Values estimated by a neural network for possibly hypothetical materials (not first-principles results)

SrYMgNbO6(010) in Pc, no. 7 by ML-r2SCAN -> ionization potential 6.20 eV